Estimated by a model fitted to DFT

- TiAl(101) coating on scheelite-type HfGeO₄(001): surrogate r2SCAN+rVV10 (remark: this method failed a lab check: a work of adhesion's change between two substrates) work of separation 2.82 J/m²
- P-4m2 HgCdTe2(112) [zincblende (110)] on Fm-3m SnTe(110): surrogate r2SCAN+rVV10 work of separation 0.54 J/m²